All results below come from a machine-learned surrogate that estimates what the named method would give; none is a calculation or measurement. Some random noise has been added.

Note on the W(110)/CrB-type NbB(010) stack with 1.1e15 B atoms per square centimetre between the layers (remark: not checked against measurements): relaxed separation work with ML-r2SCAN is 5.6 J/m².
The table lists the ML-HSE06 binding energy (cost of moving the two defects far apart, all species neutral) for diamond with S on a host lattice site sitting right next to a substitutional Li atom as 7.3 eV.
Checked the ML-HSE06 neutral binding energy (referenced to the two isolated neutral defects, positive if pairing is favoured) for a complex of substitutional Se on the Ge site and P at a site normally held by Ge at nearest-neighbour separation in germanium and got 1.04 eV.
The ML-HSE06 pair binding strength (energy by which the neutral pair lies below its separate neutral constituents) for the nearest-neighbour configuration of one La atom in place of a host Ti atom and Zr at a site normally held by Sr in tetragonal SrTiO3 is 4.27 eV.
The entry for a complex of Hf occupying one Ti site and Pt on the Ti sublattice at nearest-neighbour separation in anatase TiO2 records the ML-HSE06 defect binding energy (pair and separate parts all uncharged, positive means bound) as 0.1 eV.
Modelling a single Cu interstitial sitting between the Cr3Ga film and the Si(110) surface (remark: an idealized interface) with ML-r2SCAN, one finds that the segregation energy per atom (most stable interface position minus a position inside the semiconductor) is -2.11 eV.
Evaluating the segregation energy (minimum dopant energy over interface sites minus its energy within the semiconductor) for the Bi_Si substitutional defect at the interface of Si(111) with an overlayer of Cr (bcc) (remark: an idealized interface) with ML-r2SCAN gives -0.7 eV.
For the Y_Si substitutional defect with W at a site normally held by Si as its nearest neighbour in SiGe (F-43m), the pair binding energy (neutral charge states, negative if unbound) at the ML-HSE06 level of theory is about 1.6 eV.
For reference, the ML-r2SCAN relaxed interfacial work of separation for Pb(001) bonded to TaSi2(11-21) (C40 structure) with 4.3e14 B atoms per square centimetre in between (remark: not checked against measurements) is about 1.1 J/m².
The predicted binding energy (separated minus paired, all defects neutral) for SiGe with a single Li atom replacing Ge sitting right next to the N_Ge substitutional defect, using ML-HSE06, is 1.7 eV.
